Estimates, from a fitted model

Columns: ML-estimated band gap [eV]; ML-estimated thermal conductivity [W/(m K)]; ML-estimated high-frequency dielectric constant; ML-estimated Debye temperature Θ_D [K]; ML-estimated melting point [kelvin]
Cu2.05Mn0.9604Cd0.0196Sn0.99S4: 1.60 2.8 7.6 280 1136
La3KSnSe7: 2.04 0.65 6.5 210 1434
Ni0.046Ca0.874Tb2S4: 2.37 1.7 6.2 290 1885
K3Sb1.7Bi0.3Cl9: 2.73 0.47 3.51 180 741
Cd0.9Zn0.1Se: 1.78 3.7 6.2 190 1433
PTeRh: 0.74 14 19.0 390 1573
BiCs4Te7As3: 0.41 0.37 9.3 130 822
BiCdKO2: 1.37 3.9 6.4 200 1077
LiZn0.25Cd0.75P: 1.49 3.8 9.1 390 1229
In0.1P0.9Ga0.5Sb0.5: 0.91 3.1 14.5 290 958
Tl3B3H8S10: 3.12 0.9 4.34 160 516
Pt0.98Sn0.02O2: 1.47 46 10.4 400 1490
GaSb0.98As0.02: 0.66 19 14.4 270 963
CuIn2TlSe4: 1.13 0.77 7.9 180 1028
Bi2CsBr7: 2.59 0.29 4.56 110 670
Tl0.8In0.43Sn0.57Se2: 1.33 0.44 8.9 150 869
Cu3NbO0.02S2Se1.98: 2.25 2.8 6.1 260 1335
CdH2 (Ibam, orthorhombic): 3.48 3.3 5.00 240 454
CsPPtS4 (Pnma, orthorhombic): 2.09 1.4 4.72 150 905
Si0.3Ge0.7O2: 5.87 9 2.76 440 1394
NaHgBr2: 3.08 0.58 3.66 120 591
CsPr9(Cd2Se9)2: 1.91 0.9 6.9 200 1585
YbMg2Bi1.5Te0.5: 0.41 2.0 11.3 200 1311
Mg0.95Al2Cd0.05S4: 4.17 2.3 4.92 430 1450